Estimates for ideal, clean interfaces

With ML-r2SCAN+rVV10, we obtain for Pt3Sn(111) on O-ended PtCoO2(0001) (delafossite structure) (remark: this method has passed no lab check, and failed one on pairs that react) a work of separation of 2.72 J/m².

Calculations on an orthorhombic BaCl2(100)/cubic RuSi(100) stack with ML-r2SCAN+rVV10 yield a work of separation of 0.88 J/m².

Calculations on an α-Ga(111)/orthorhombic Rb2P3(111) stack with ML-r2SCAN+rVV10 (remark: this method failed a lab check: work of separation) yield a work of separation of 0.84 J/m².

Calculations on a body-centered tetragonal In(001)/zircon-type ZrSiO4(110) stack with ML-r2SCAN+rVV10 (remark: this method failed a lab check: work of separation) yield a work of separation of 0.36 J/m².

Calculations on a trigonal Ge2Sb2Te5(0001)/monoclinic Ba2Bi2O5(10-1) stack with ML-r2SCAN+rVV10 yield a work of separation of 0.3 J/m².

With ML-r2SCAN+rVV10, we obtain for a monoclinic Ta2Se3(10-1)/cubic CaF2(111) stack (remark: this method failed a lab check: work of separation) a work of separation of 0.37 J/m².

With ML-r2SCAN+rVV10, we obtain for Fmmm Cs2P3(100) on Pnma Sr2Si(100) a work of separation of 0.39 J/m².

Calculations on F-43m CuCl(100) on Ibam SiS2(010) with ML-r2SCAN+rVV10 yield a work of separation of 0.4 J/m².

With ML-r2SCAN+rVV10, we obtain for a film of Ti(0001) on TiSi2(111) (C54 structure) (remark: this method has passed no lab check, and failed one on pairs that react) a work of separation of 3.87 J/m².

Calculations on Ce(111) on Li3PO4(110) (lithiophosphate structure) with ML-r2SCAN+rVV10 (remark: this method failed a lab check: a work of adhesion's change between two substrates) yield a work of separation of 0.91 J/m².

Calculations on an α-Pt2Si(100)/cubic RuAl(110) stack with ML-r2SCAN+rVV10 yield a work of separation of 3.64 J/m².

With ML-r2SCAN+rVV10, we obtain for a tetragonal TiH2(101)/monoclinic NdS2(100) stack (remark: this method failed a lab check: work of separation) a work of separation of 0.98 J/m².

With ML-r2SCAN+rVV10, we obtain for an orthorhombic Ag3Sn(001)/tetragonal Ag2BaGeS4(110) stack (remark: this method failed a lab check: work of separation) a work of separation of 0.96 J/m².

Calculations on a rhombohedral HgIn(10-14)/trigonal MgCl2(0001) stack with ML-r2SCAN+rVV10 (remark: this method failed a lab check: work of separation) yield a work of separation of 0.22 J/m².

Calculations on a cubic TiC(100)/monoclinic HgCdO2(11-1) stack with ML-r2SCAN+rVV10 (remark: this method failed a lab check: work of separation) yield a work of separation of 1.21 J/m².

Calculations on CuZn(110) on LaInO3(001) (orthorhombic perovskite structure) with ML-r2SCAN+rVV10 (remark: this method failed a lab check: a work of adhesion's change between two substrates) yield a work of separation of 1.38 J/m².

With ML-r2SCAN+rVV10, we obtain for a hexagonal FeSn(10-10)/tetragonal CsN3(101) stack (remark: this method failed a lab check: work of separation) a work of separation of 0.49 J/m².

Calculations on a FeB-type ZrGe(010)/orthorhombic TiSi(110) stack with ML-r2SCAN+rVV10 yield a work of separation of 2.35 J/m².

With ML-r2SCAN+rVV10, we obtain for P21/m Pt6Si5(001) on P6/mmm MgB2(10-10) a work of separation of 3.51 J/m².

Calculations on a hexagonal Sr(0001)/fluorite-type DyH2(110) stack with ML-r2SCAN+rVV10 yield a work of separation of 0.94 J/m².

Calculations on a L12 Ni3Si(110)/cubic RuSi(110) stack with ML-r2SCAN+rVV10 (remark: this method failed a lab check: work of separation) yield a work of separation of 4.98 J/m².

With ML-r2SCAN+rVV10, we obtain for a tetragonal TeO2(110)/orthorhombic Ag3AsS4(010) stack a work of separation of 0.44 J/m².

Calculations on a trigonal Sb2Te(0001)/orthorhombic Cu3Ge(100) stack with ML-r2SCAN+rVV10 yield a work of separation of 1.02 J/m².

With ML-r2SCAN+rVV10, we obtain for a film of Be(0001) on LaGaO3(120) (orthorhombic perovskite structure) (remark: this method failed a lab check: a work of adhesion's change between two substrates) a work of separation of 1.55 J/m².

With ML-r2SCAN+rVV10, we obtain for a bcc Mo(111)/hexagonal LaGa2(0001) stack a work of separation of 4.21 J/m².

With ML-r2SCAN+rVV10, we obtain for a tetragonal Nb5Si3(101)/hexagonal Zr3Al3C5(0001) stack a work of separation of 2.82 J/m².

Calculations on a film of In(101) on SrVO3(110) (cubic perovskite structure) with ML-r2SCAN+rVV10 (remark: this method has passed no lab check, and failed one on pairs that react) yield a work of separation of 0.65 J/m².

Calculations on a tetragonal Ta2Ni(101)/TiSi2(010) [Cmcm] stack with ML-r2SCAN+rVV10 yield a work of separation of 4.73 J/m².

With ML-r2SCAN+rVV10, we obtain for a hexagonal ScB2(11-20)/monoclinic Y2MoO6(100) stack (remark: this method failed a lab check: work of separation) a work of separation of 2.53 J/m².

Calculations on an orthorhombic CaSO4(100)/InSe(0001) [P63/mmc] stack with ML-r2SCAN+rVV10 yield a work of separation of 0.21 J/m².

With ML-r2SCAN+rVV10, we obtain for a film of Ni(111) on V2O5(001) (shcherbinaite structure) (remark: this method failed a lab check: a work of adhesion's change between two substrates) a work of separation of 1.29 J/m².

Calculations on a WC-type ZrTe(10-11)/cubic Laves phase YNi2(100) stack with ML-r2SCAN+rVV10 yield a work of separation of 2.81 J/m².